Machine-learning estimates, not calculations

- Nb₅Se₄(100)/manganese bismuth (101̄0): estimated r²SCAN+rVV10 work of separation 0.79 J/m²
- niobium carbide (100)/NaRhO₂(0001): estimated r²SCAN+rVV10 (remark: this method failed a lab check: work of separation) work of separation 0.7 J/m²
- Mo₃Al₂C(100)/gold(111): estimated r²SCAN+rVV10 work of separation 2.96 J/m²
- strontium selenide (100)/potassium tetrachloroplatinate (001): estimated r²SCAN+rVV10 work of separation 0.18 J/m²